Surrogate-model predictions

## P42/mnm CoF2(101) on I-42d AgInSe2(110)
surrogate r2SCAN+rVV10 results
work of separation: 0.48 J/m²

## Pm-3m ZrRh3(100) on P63/mmc V2GaC(0001)
surrogate r2SCAN+rVV10 results
work of separation: 5.6 J/m²

## La(001) on Ta-ended Ta2N(0001) (ε-Fe2N structure)
surrogate r2SCAN+rVV10 results
remark: this method has passed no lab check, and failed one on pairs that react
work of separation: 2.96 J/m²

## orthorhombic BaAu2P4(001)/zircon-type HfSiO4(101) stack
surrogate r2SCAN+rVV10 results
work of separation: 0.97 J/m²

## orthorhombic Ru5Si3(010)/cubic SrF2(111) stack
surrogate r2SCAN+rVV10 results
remark: this method failed a lab check: work of separation
work of separation: 0.58 J/m²

## I4/mcm Ni2B(110) on R-3m BaSiF6(11-20)
surrogate r2SCAN+rVV10 results
remark: this method failed a lab check: work of separation
work of separation: 0.52 J/m²

## cubic PbTe(110)/tetragonal Ca4As2O(001) stack
surrogate r2SCAN+rVV10 results
work of separation: 0.58 J/m²

## hexagonal Ni3N(11-21)/hexagonal NbSi2(0001) stack
surrogate r2SCAN+rVV10 results
work of separation: 4.21 J/m²

## cubic Fe(110)/C49 ZrSi2(010) stack
surrogate r2SCAN+rVV10 results
work of separation: 4.68 J/m²

## fcc Au(100)/cubic SrO(100) stack
surrogate r2SCAN+rVV10 results
remark: this method failed a lab check: work of separation
work of separation: 0.9 J/m²

## cubic BaMoO3(100)/monoclinic ZrSe3(001) stack
surrogate r2SCAN+rVV10 results
remark: this method failed a lab check: work of separation
work of separation: 1.38 J/m²

## R-3m PdCoO2(0001) on R-3c InF3(01-12)
surrogate r2SCAN+rVV10 results
remark: this method failed a lab check: work of separation
work of separation: 1.99 J/m²

## Pbcn V2C(010) on P63/mmc Tm(10-11)
surrogate r2SCAN+rVV10 results
work of separation: 3.89 J/m²

## trigonal SiO2(10-11)/rhombohedral KLaO2(10-14) stack
surrogate r2SCAN+rVV10 results
work of separation: 2.01 J/m²

## cation-ordered rock-salt Li3NbO4(100)/orthorhombic Pb2OClF(010) stack
surrogate r2SCAN+rVV10 results
work of separation: 0.26 J/m²

## P63/mmc PtSb(10-10) on Pnma LaLuO3(100)
surrogate r2SCAN+rVV10 results
remark: this method failed a lab check: work of separation
work of separation: 0.75 J/m²

## B2 YAg(110)/cubic Lu2O3(110) stack
surrogate r2SCAN+rVV10 results
remark: this method failed a lab check: work of separation
work of separation: 2.27 J/m²

## hexagonal HfB2(11-20)/tetragonal PrSF(001) stack
surrogate r2SCAN+rVV10 results
remark: this method failed a lab check: work of separation
work of separation: 1.5 J/m²

## P21/m Nb2Se3(10-1) on Pbam Ca2SnO4(101)
surrogate r2SCAN+rVV10 results
remark: this method failed a lab check: work of separation
work of separation: 0.95 J/m²

## A15 Nb3Te(111)/rhombohedral Sb2Te2Se(0001) stack
surrogate r2SCAN+rVV10 results
remark: this method failed a lab check: work of separation
work of separation: 2.33 J/m²

## Be(0001)/Li2O(110) interface
surrogate r2SCAN+rVV10 results
remark: this method failed a lab check: a work of adhesion's change between two substrates
work of separation: 1.62 J/m²

## B27-TiB(101)/cubic ZnS(100) stack
surrogate r2SCAN+rVV10 results
remark: this method failed a lab check: work of separation
work of separation: 2.88 J/m²

## bcc Na(100)/orthorhombic CrB(010) stack
surrogate r2SCAN+rVV10 results
work of separation: 1.25 J/m²

## Pmmn Ag3Sn(100) on R-3m PdCoO2(01-12)
surrogate r2SCAN+rVV10 results
work of separation: 1.51 J/m²

## hexagonal Pt2B(10-10)/cuprite Cu2O(111) stack
surrogate r2SCAN+rVV10 results
remark: this method failed a lab check: work of separation
work of separation: 2.28 J/m²

## P-6m2 TaN(10-11) on Pm-3m YMg(100)
surrogate r2SCAN+rVV10 results
work of separation: 3.2 J/m²

## hexagonal WN(10-12)/tetragonal TaO2(100) stack
surrogate r2SCAN+rVV10 results
work of separation: 2.24 J/m²

## P6/mmm YCu5(10-10) on Fm-3m Cu(100)
surrogate r2SCAN+rVV10 results
work of separation: 2.78 J/m²

## Pm-3m NbRh3(100) on Cc Cu2GeSe3(010)
surrogate r2SCAN+rVV10 results
remark: this method failed a lab check: work of separation
work of separation: 2.68 J/m²

## tetragonal WSi2(110)/TiO2(101) (P42/mnm) stack
surrogate r2SCAN+rVV10 results
remark: this method failed a lab check: work of separation
work of separation: 1.82 J/m²

## tetragonal Ta5Ge3(110)/rhombohedral Al2O3(01-12) stack
surrogate r2SCAN+rVV10 results
remark: this method failed a lab check: work of separation
work of separation: 1.88 J/m²

## Pb(111) on BeO(10−10) (wurtzite structure)
surrogate r2SCAN+rVV10 results
remark: this method failed a lab check: a work of adhesion's change between two substrates
work of separation: 0.4 J/m²